Surrogate-model predictions

ML-estimated HSE06 predicts that the complex formed by a Ti dopant on a Ge site and a Zn dopant on a Ge site in quartz-type germanium dioxide (remark: shallow levels aren't counted) has a transition level above valence band (+2/+1) of 0.12 eV.
surrogate HSE06 gives the complex formed by an Al dopant on a Hf site and a native O interstitial in o-hafnium oxide (space group Pca2_1) (remark: shallow levels aren't counted) a transition level above valence band (+1/0) of 1.35 eV.
estimated HSE06 gives the complex formed by a Cu dopant on a Zn site and a vanadium interstitial defect in zinc oxide (ZnO) (remark: shallow levels aren't counted) a transition level above valence band (+2/+1) of 1.72 eV.
ML-estimated HSE06 predicts that the complex formed by a W dopant on a La site and a Zr dopant on a La site in hexagonal lanthanum oxide has a binding energy (positive if they attract) (W_La(-3) + Zr_La(-1) → W_La–Zr_La(-4)) of 0.51 eV.